{"formula": "titanium zinc copper oxide Ti3ZnCuO8", "sg": "C2/m", "xc": "ML-r²SCAN and HSE06", "εs": 30.5}
{"formula": "elemental bismuth (Bi)", "sg": "R-3m", "case": "isolated As impurity", "xc": "ML-r²SCAN+rVV10", "heat of solution with respect to the pure elemental solute [eV]": 0.29}
{"formula": "vanadium sulfide V6S", "sg": "P-1", "case": "(001) face", "xc": "an ML model of the study of adsorption in HSE06 (starting from r²SCAN's structures)", "Ead of H using HSE06 [eV]": -1.26}
{"formula": "silver barium tin sulfide Ag6Ba2SnS6", "sg": "R-3", "xc": "ML-HSE06 with spin-orbit coupling where it matters, averaged at 300 K, over all directions", "avg. mh* at the HSE06 level [mₑ]": 1.09}
{"formula": "Ba3CaSb2Se8", "sg": "P21/c", "case": "S on Se's site", "xc": "ML-r²SCAN+rVV10 with HSE06 band edges", "remark": "further charges may be stable", "acceptor level (0/1-) above Ev [eV]": 1.85}
{"formula": "Ca5Y3Se8", "sg": "R-3m", "xc": "ML-r2SCAN", "shear elastic modulus [GPa]": 41.3}
{"formula": "RhTe2/monolayer Bi2Se3", "xc": "ML-r²SCAN+rVV10", "unrelaxed W_sep [J/m2]": 0.30}
{"formula": "amorphous Y2O3 on GaN", "xc": "ML-r²SCAN with hybrid band edges", "remark": "a learned potential made the glass; this method failed a lab check", "ΔEc (insulator relative to the semiconductor) [eV]": 1.30}